The numbers that follow are not calculations or measurements: all are machine-learned estimates of what the specified method would give. Some random noise has been added.

The neutral-pair binding energy that surrogate HSE06 assigns to Se at a site normally held by O and one Mg atom in place of a host Ti atom on neighbouring sites in tetragonal SrTiO3 is 0.4 eV.
With the surrogate HSE06 functional, the association energy (energy released on pairing, with all species neutral) for the first-neighbour pair formed by the Ga-on-Ge substitution and a vacant Ge site in rutile GeO2 works out to -0.4 eV.
For one O atom in place of a host As atom and Ba on the Al sublattice on neighbouring sites in zinc-blende AlAs (remark: all defects neutral), we find the surrogate HSE06 pairwise binding energy to be 3.2 eV.
For cuprite Cu2O with an extra N atom between lattice sites sitting right next to the N_i defect, the binding energy (energy released when two neutral defects form a neutral pair) at the surrogate HSE06 level of theory is 3.7 eV.
The surrogate HSE06 value of the pairwise binding energy for Sb occupying one O site directly beside one Ni atom in an interstitial position in monoclinic ZrO2 (remark: all defects neutral) is 2.00 eV.
Applied to zinc-blende AlAs containing the S-on-As substitution and the Ni_Al substitutional defect as nearest neighbours (remark: all defects neutral), surrogate HSE06 gives the pairwise binding energy as about 0.82 eV.
In this work, the pair stabilization energy (energy saved by combining two neutral defects into a neutral complex) for one Li atom in an interstitial position adjacent to Si at a site normally held by O in SnO2 (P42/mnm) at the surrogate HSE06 level is -0.03 eV.
Property: binding energy (drop in energy from two distant neutral defects to one neutral pair); system: an added C atom on top of the layer as a nearest neighbour of one F atom in place of a host Se atom in monolayer WSe2; surrogate HSE06 value: 3.2 eV.
Checked the surrogate HSE06 pair binding strength (energy by which the neutral pair lies below its separate neutral constituents) for the nearest-neighbour pair of a single Fe atom replacing Mo and Br substituting for S in bulk 2H-MoS2 and got 1.60 eV.
At the surrogate HSE06 level, the defect binding energy (pair and separate parts all uncharged, positive means bound) for substitutional Ti on the Sn site and a single Ru atom replacing Sn in adjacent positions in the rutile SnO2 lattice is 0.19 eV.
This section concerns AlAs (F-43m) with the Ta_Al substitutional defect sitting right next to an interstitial Fe atom, whose pair binding energy (energy of the isolated neutral defects minus that of the neutral pair) in surrogate HSE06 is 1.5 eV.
With exchange and correlation described by surrogate HSE06, the pair binding energy (energy of the isolated neutral defects minus that of the neutral pair) for the Ti interstitial and an extra Nb atom between lattice sites side by side in 3C-SiC is 3.1 eV.
